# ML estimates for real and hypothetical materials (not simulated directly)

crystal & space group & case & theory & remark & transition level above valence band (+1/0) [eV] \\
\hline
orthorhombic perovskite BiInO$_{3}$ & Pna2$_{1}$ & substitutional silicon on the indium site (SiIn) & ML-HSE & further charges may be stable & 3.45 \\
Y$_{3}$ScO$_{6}$ & R-3 & substitutional iron on the scandium site (FeSc) & ML-HSE & further charges may be stable & 0.98 \\